Rough figures, taken from calculations and perturbed at random

| Formula | Space group | Case | Functional | Remark | Result |
|---|---|---|---|---|---|
| ZrSiO4 | I41/amd | La on Zr's site next to a vacancy of O | approximate HSE06 | - | association energy (positive = bound) for neutral defects 3.35 eV |
| monoclinic HfO2 | - | complex of Hf-site Ti and a vacancy on the Hf sublattice | approximate HSE06 | the host may rearrange around Ti_Hf–v_Hf(-2); Ti_Hf–v_Hf(-4) may not be converged; Ti_Hf–v_Hf can rearrange into a lower defect | (2−/4−) level's depth below the conduction band minimum 3.43 eV |
| bcc Ta | - | vacancy-assisted diffusion of substitutional Cr on Ta sites | approximate r2SCAN | - | ΔE_m for 3D migration 1.42 eV |
| wurtzite ZnO | - | migration of the Cu interstitial, q=+1 | approximate HSE06 | - | migration energy in the (0 0 1) plane 0.09 eV |
| HfSiO4 | I41/amd, tetragonal | complex of O-site N and a Si-on-Hf antisite defect | approximate HSE06 | - | (2−/3−) level relative to the valence band maximum 5.74 eV |
| low quartz (SiO2) | - | complex of Si-site Sn and a vacancy on the Si sublattice | approximate HSE06 | Sn_Si–v_Si(0) may not be converged; Sn_Si–v_Si can rearrange into a lower defect | association energy (positive = bound) for p-type limit, E_F = E_v 1.19 eV |
| wurtzite AlN | - | complex of N-site C and Al-site Zr | approximate HSE06 | - | association energy (positive = bound) for C_N^{×} + Zr_Al^{•} → (C_N–Zr_Al)^{•} 0.43 eV |
| bixbyite Sc2O3 | - | migration of the Co interstitial, q=+1, unpaired electrons: 2 | approximate r2SCAN | - | ΔE_m for 3D migration 1.67 eV |
| 4H-SiC | - | complex of a vacancy on the Si sublattice and the O interstitial | approximate HSE06 | v_Si–O_i can rearrange into a lower defect; v_Si can rearrange into a lower defect | association energy (positive = bound) for V_Si^{×} + O_i^{•} → (V_Si–O_i)^{•} 3.7 eV |
| wurtzite GaN | P63mc, hexagonal | complex of N-site P and the H interstitial | approximate HSE06 | - | association energy (positive = bound) for P_N^{×} + H_i^{•} → (P_N–H_i)^{•} 0.22 eV |
| 2H-MoS2 | - | complex of S-site C and a vacancy on the Mo sublattice | approximate HSE06 | C_S–v_Mo can rearrange into a lower defect | association energy (positive = bound) for C_S^{×} + V_Mo^{×} → (C_S–V_Mo)^{×} 3.02 eV |
| baddeleyite (ZrO2) | - | complex of O-site C and Zr-site Ti | approximate HSE06 | the host may rearrange around C_O(+4) | association energy (positive = bound) for C_O^{••••} + Ti_Zr^{×} → (C_O–Ti_Zr)^{••••} 1.05 eV |